Machine-learning estimates, not calculations

HfZrO4 (Pc), C on O's site next to interstitial Na, an ordered alloy
functional: surrogate DFT-HSE06
remark: shallow levels aren't counted
transition level above valence band (+5/+3): 2.75 eV

2H-moly disulfide (P6$_3$/mmc), S-site vacancy paired with Be in an interstitial position
functional: ML-DFT-HSE06
binding energy (positive if they attract) (v_S(-1) + Be_i(+2) → v_S–Be_i(+1)): 1.98 eV

α-quartz silicon(IV) oxide, F atom occupying an O lattice site paired with the O self-interstitial
functional: surrogate DFT-HSE06
remark: shallow levels aren't counted
transition level above valence band (+1/0): 1.49 eV

zinc telluride, diffusion of interstitial Pt, charge state 0
functional: ML-estimated DFT-HSE06
migration barrier: 0.53 eV

rutile tin(IV) oxide (P4$_2$/mnm), Ca atom occupying a Sn lattice site paired with Li in an interstitial position
functional: surrogate DFT-HSE06
remark: shallow levels aren't counted
transition level above valence band (+1/0): 0.56 eV

zirconium(IV) oxide (P4$_2$/nmc), diffusion of interstitial Au, tetragonal, charge state -1
functional: surrogate DFT-HSE06
migration barrier: 1.31 eV

ferroelectric orthorhombic hafnium(IV) oxide, F atom occupying an O lattice site paired with a Sn atom occupying a Hf lattice site
functional: estimated DFT-HSE06
binding energy (positive if they attract) (Fermi level at the conduction band's bottom): -0.31 eV

A-type lanthanum sesquioxide, B atom occupying a La lattice site paired with an Y atom occupying a La lattice site
functional: ML-DFT-HSE06
remark: shallow levels aren't counted
transition level above valence band (+2/+1): 0.59 eV

yttrium(III) fluoride (Pnma), diffusion of interstitial N, orthorhombic, charge state +1
functional: ML-DFT-HSE06
migration barrier: 1.15 eV

corundum (aluminum(III) oxide), Ag atom occupying an Al lattice site paired with a Ge atom occupying an Al lattice site
functional: surrogate DFT-HSE06
binding energy (positive if they attract) (Ag_Al(-2) + Ge_Al(+1) → Ag_Al–Ge_Al(-1)): 1.13 eV

cubic boron monoarsenide, I atom occupying an As lattice site paired with Ni in an interstitial position
functional: ML-DFT-HSE06
binding energy (positive if they attract) (I_As(+2) + Ni_i(0) → I_As–Ni_i(+2)): -0.07 eV

ceria (ceric oxide) (Fm-3m), N atom occupying an O lattice site paired with an O-site vacancy
functional: ML-DFT-HSE06
binding energy (positive if they attract) (N_O(+2) + v_O(+2) → N_O–v_O(+4)): -0.08 eV

gallium mononitride, Na atom occupying a Ga lattice site paired with a Ta atom occupying a Ga lattice site
functional: surrogate DFT-HSE06
binding energy (positive if they attract) (Fermi level at the valence band's top): 0.69 eV

SnO (P4/nmm), W migration by the interstitial mechanism, tetragonal, charge +6
functional: ML-DFT-r2SCAN
migration barrier: 1.56 eV

c-diindium trioxide, Li atom occupying an In lattice site paired with F in an interstitial position
functional: ML-DFT-HSE06
binding energy (positive if they attract) (Li_In(0) + F_i(0) → Li_In–F_i(0)): 1.2 eV

cubic diamond (carbon), As at a substitutional site paired with Cu in an interstitial position
functional: surrogate DFT-HSE06
remark: shallow levels aren't counted
transition level above valence band (+1/0): 2.68 eV